Machine-learning estimates, not calculations

{"formula": "NbGa3(001) [I4/mmm]/barium oxide (100) [Fm-3m]", "xc": "ML-estimated r²SCAN+rVV10", "remark": "this method failed a lab check: work of separation", "interface separation energy [J m⁻²]": 1.3}
{"formula": "PtAl(110) [P213]/pentatantalum trisilicide (110) [I4/mcm]", "xc": "ML-estimated r²SCAN+rVV10", "interface separation energy [J m⁻²]": 4.3}
{"formula": "C2/c ZrMo2O8(20-1) on P42/mnm MgF2(110)", "xc": "ML-estimated r²SCAN+rVV10", "interface separation energy [J m⁻²]": 1.1}
{"formula": "Zr(0001) on ZrO2(−111) (baddeleyite structure)", "xc": "ML-estimated r²SCAN+rVV10", "remark": "this method failed a lab check: a work of adhesion's change between two substrates", "work of interfacial separation per unit area [J m⁻²]": 2.4}
{"formula": "rhenium(0001) on a molybdenum diboride (10−14) substrate", "xc": "ML-estimated r²SCAN+rVV10", "remark": "this method has passed no lab check, and failed one on pairs that react", "work of interfacial separation per unit area [J m⁻²]": 4.4}
{"formula": "Ti2InN(0001) [P63/mmc]/FeAl6(001) [Cmcm]", "xc": "ML-estimated r²SCAN+rVV10", "interface separation energy [J m⁻²]": 3.7}
{"formula": "gallium(010) on a rhenium diboride (10−10) substrate", "xc": "ML-estimated r²SCAN+rVV10", "remark": "this method has passed no lab check, and failed one on pairs that react", "work of interfacial separation per unit area [J m⁻²]": 3.1}
{"formula": "Os(0001) on Si-ended CoSi(111) (FeSi structure)", "xc": "ML-estimated r²SCAN+rVV10", "remark": "this method has passed no lab check, and failed one on pairs that react", "work of interfacial separation per unit area [J m⁻²]": 4.2}
{"formula": "P63/mcm Sc5Si3(0001) on P63/mmc NiSb(10-10)", "xc": "ML-estimated r²SCAN+rVV10", "interface separation energy [J m⁻²]": 2.3}
{"formula": "barium stannate (100) [Pm-3m]/cuprous oxide (110) [Pn-3m]", "xc": "ML-estimated r²SCAN+rVV10", "interface separation energy [J m⁻²]": 1.9}
{"formula": "pentavanadium trisilicide (101) [I4/mcm]/YbPd(110) [Pm-3m]", "xc": "ML-estimated r²SCAN+rVV10", "interface separation energy [J m⁻²]": 2.8}
{"formula": "tantalum disilicide (0001) [P6422]/copper cadmium tin sulfide (001) [I-42m]", "xc": "ML-estimated r²SCAN+rVV10", "remark": "this method failed a lab check: work of separation", "interface separation energy [J m⁻²]": 1.7}
{"formula": "scandium arsenide (100) [Fm-3m]/barium stannate (100) [Pm-3m]", "xc": "ML-estimated r²SCAN+rVV10", "remark": "this method failed a lab check: work of separation", "interface separation energy [J m⁻²]": 1.5}
{"formula": "LaMg2(111) [Fd-3m]/SrGd2O4(100) [Pnma]", "xc": "ML-estimated r²SCAN+rVV10", "remark": "this method failed a lab check: work of separation", "interface separation energy [J m⁻²]": 1.1}
{"formula": "hafnium nitride (100) [Fm-3m]/cesium zirconium chloride (100) [Fm-3m]", "xc": "ML-estimated r²SCAN+rVV10", "remark": "this method failed a lab check: work of separation", "interface separation energy [J m⁻²]": 0.3}
{"formula": "Ru5Si3(110) [Pbam]/nickel monosilicide (001) [Pnma]", "xc": "ML-estimated r²SCAN+rVV10", "interface separation energy [J m⁻²]": 4.2}
{"formula": "cobalt aluminide (110) [Pm-3m]/TaRu(101) [P4/mmm]", "xc": "ML-estimated r²SCAN+rVV10", "interface separation energy [J m⁻²]": 4.7}
{"formula": "Fm-3m Fe3Si(110) on P6/mmm YbSi2(10-11)", "xc": "ML-estimated r²SCAN+rVV10", "interface separation energy [J m⁻²]": 2.7}
{"formula": "samarium(0001) [P63/mmc]/titanium aluminide (110) [P4/mmm]", "xc": "ML-estimated r²SCAN+rVV10", "interface separation energy [J m⁻²]": 2.5}
{"formula": "LaPd3(110) [Pm-3m]/indium(101) [I4/mmm]", "xc": "ML-estimated r²SCAN+rVV10", "interface separation energy [J m⁻²]": 2.8}
{"formula": "Fm-3m ErAs(100) on P63/mmc InGaO3(0001)", "xc": "ML-estimated r²SCAN+rVV10", "remark": "this method failed a lab check: work of separation", "interface separation energy [J m⁻²]": 1.2}
{"formula": "zirconium silicon selenide (001) [P4/nmm]/diiron boride (211) [I4/mcm]", "xc": "ML-estimated r²SCAN+rVV10", "interface separation energy [J m⁻²]": 1.2}
{"formula": "Cmcm VB(010) on Fm-3m LaBi(100)", "xc": "ML-estimated r²SCAN+rVV10", "interface separation energy [J m⁻²]": 2.1}
{"formula": "LuNiSb(110) [F-43m]/silver metasilicate (011) [P212121]", "xc": "ML-estimated r²SCAN+rVV10", "interface separation energy [J m⁻²]": 2.4}
{"formula": "cobalt monoboride (110) [Pnma]/strontium zirconate (100) [Pm-3m]", "xc": "ML-estimated r²SCAN+rVV10", "remark": "this method failed a lab check: work of separation", "interface separation energy [J m⁻²]": 2.1}
{"formula": "Fm-3m ZrB12(100) on R-3m Bi2Te2Se(0001)", "xc": "ML-estimated r²SCAN+rVV10", "remark": "this method failed a lab check: work of separation", "interface separation energy [J m⁻²]": 0.7}
{"formula": "Ir3Si4(100) [Pnma]/PaAs(100) [Fm-3m]", "xc": "ML-estimated r²SCAN+rVV10", "interface separation energy [J m⁻²]": 2.2}
{"formula": "Ti2AlN(0001) [P63/mmc]/ditantalum silicide (112) [I4/mcm]", "xc": "ML-estimated r²SCAN+rVV10", "interface separation energy [J m⁻²]": 4.8}
{"formula": "Hf3Ge(100) [P42/n]/beryllium telluride (100) [F-43m]", "xc": "ML-estimated r²SCAN+rVV10", "remark": "this method failed a lab check: work of separation", "interface separation energy [J m⁻²]": 2.2}
{"formula": "MgMoN2(0001) [P63/mmc]/sodium bismuthate (0001) [R-3]", "xc": "ML-estimated r²SCAN+rVV10", "interface separation energy [J m⁻²]": 4}
{"formula": "Ti5Al2C3(0001) [R-3m]/cadmium sulfide (111)A [F-43m]", "xc": "ML-estimated r²SCAN+rVV10", "remark": "this method failed a lab check: work of separation", "interface separation energy [J m⁻²]": 3.5}
{"formula": "LaRu2(111) [Fd-3m]/magnesium chloride (0001) [P-3m1]", "xc": "ML-estimated r²SCAN+rVV10", "remark": "this method failed a lab check: work of separation", "interface separation energy [J m⁻²]": 0.4}